Machine-learning estimates, not calculations

When orthorhombic Rh2S3 (010) with a body-centered cubic Na (100) overlayer is calculated with estimated r2SCAN+rVV10 (remark: this method failed a lab check: work of separation), the interface separation energy is 1.62 J/m2.

We ran estimated r2SCAN+rVV10 on Pnma TiB(210) on P4/nmm BiOCl(001) (remark: this method failed a lab check: work of separation) and found that its interface separation energy is 0.71 J/m2.

When cubic MgAu (100) with a cubic V3Si (110) overlayer is calculated with estimated r2SCAN+rVV10, the interface separation energy is 3.36 J/m2.

We ran estimated r2SCAN+rVV10 on Cmcm Pd3Te2(010) on R-3c LaCuO3(10-14) and found that its interface separation energy is 1.32 J/m2.

We ran estimated r2SCAN+rVV10 on P4/nmm BiOBr(001) on Fm-3m AgBr(100) and found that its interface separation energy is 0.47 J/m2.

We ran estimated r2SCAN+rVV10 on cubic CoCr2O4 (100) with a B2 HoHg (100) overlayer (remark: this method failed a lab check: work of separation) and found that its interface separation energy is 4.21 J/m2.

When P4/mmm FeNi(001) on I4/mcm CoSn2(101) is calculated with estimated r2SCAN+rVV10, the interface separation energy is 2.78 J/m2.

When orthorhombic Te2SO7 (010) with a cubic ZrMo2 (110) overlayer is calculated with estimated r2SCAN+rVV10 (remark: this method failed a lab check: work of separation), the interface separation energy is 1.49 J/m2.

When Fm-3m TaN(100) on Fm-3m Ir(110) is calculated with estimated r2SCAN+rVV10, the interface separation energy is 4.52 J/m2.

When I4/mcm CuAl2(110) on Fm-3m DyH2(111) is calculated with estimated r2SCAN+rVV10, the interface separation energy is 1.81 J/m2.

We ran estimated r2SCAN+rVV10 on B2 NdHg (100) with a tetragonal Zr3Te (110) overlayer and found that its interface separation energy is 3.01 J/m2.

When cubic NbC (100) with a hexagonal Sc5Si3 (10-10) overlayer is calculated with estimated r2SCAN+rVV10, the interface separation energy is 2.65 J/m2.

We ran estimated r2SCAN+rVV10 on cation-ordered rock-salt Li3NbO4 (110) with a cubic Laves phase ScNi2 (110) overlayer (remark: this method failed a lab check: work of separation) and found that its interface separation energy is 1.7 J/m2.

We ran estimated r2SCAN+rVV10 on face-centered cubic Ag (110) with a monoclinic HfTe3 (001) overlayer and found that its interface separation energy is 1.1 J/m2.

When rhombohedral RbTmO2 (10-14) with an orthorhombic Ru5Si3 (100) overlayer is calculated with estimated r2SCAN+rVV10 (remark: this method failed a lab check: work of separation), the interface separation energy is 1.55 J/m2.

When Fm-3m Rh(111) on Cmc21 HfGeTe4(010) is calculated with estimated r2SCAN+rVV10 (remark: this method failed a lab check: work of separation), the interface separation energy is 1.69 J/m2.